Machine-learning estimates for real and hypothetical materials (not first-principles results)

We ran ML-r2SCAN on C$_{12}$H$_8$MnN$_4$S$_2$ (C2/c, monoclinic) and found that its mean electron mass is 5 electron masses.